{"compound": "Nd3PbSe2", "space_group": "Immm", "system": "(103) surface", "method": "ML-r²SCAN", "surface energy γ [J/m^2]": 0.56}
{"compound": "Sc₂SCl₂", "space_group": "R3̄m, no. 166", "system": "(101̄7) surface plane", "method": "ML-r2SCAN+rVV10", "surface energy γ [J/m^2]": 0.37}